formula & space group & functional & remark & result \\
\hline
CuPd(110) on Sn-ended SrSnO3(010) (orthorhombic perovskite structure) & - & ML-r2SCAN+rVV10 & this method failed a lab check & W_sep 1.7 J m-2 \\
Bi4W2TeO15 & C2/c & ML-HSE06 & - & clamped-ion dielectric permittivity ε(∞) 5.2 \\
LiBiSe2 & R-3m & ML-HSE06 with spin-orbit coupling where it matters, over all directions & - & effective mass of electrons 0.22 m₀ \\
Ba₂₄SrLa₃In₃Au & C2 & ML-r2SCAN & - & formation enthalpy -0.1 eV/atom \\